A fitted model's guesses for materials that may not exist (not calculations):

CaYAgO2S (space group R3m, rhombohedral) was studied in ML-r2SCAN meta-GGA, where its hole mass equals 1.49 m_e.
Within ML-r2SCAN+rVV10, Zr53C36N11 glass (density 2.160 g/cm³) (remark: a learned potential made the glass) is found to have a Young's modulus of 159 GPa.
Ni3Pt (space group Imm2) was studied in ML-r2SCAN meta-GGA, where its plasma frequency equals 5.85 eV.
bilayer CrAgP2S6 was studied in ML-r2SCAN+rVV10 (remark: this method failed a lab check), where its work of separation equals 0.252 J/m².
Ba on K's site in K4SrP2 (space group R-3m) was studied in ML-r2SCAN with HSE06 band edges (remark: further charges may be stable), where its transition level above valence band (0/-1) equals 1.58 eV.
amorphous Sb25Se32Te43 was studied in ML-r2SCAN+D3 (remark: a learned potential made the glass), where its formation energy equals -0.03 eV/atom.
Al0.71Sc0.1Si0.1Mg0.09O0.192N0.875 glass was studied in ML-r2SCAN with HSE06's shift (remark: a learned potential made the glass; this method failed a lab check), where its predicted Tauc gap equals 3.98 eV.
Within ML-r2SCAN with HSE06's shift, Sn17Ge48Te21Se14 glass (remark: a learned potential made the glass; this method failed a lab check) is found to have a predicted Tauc gap of 0.36 eV.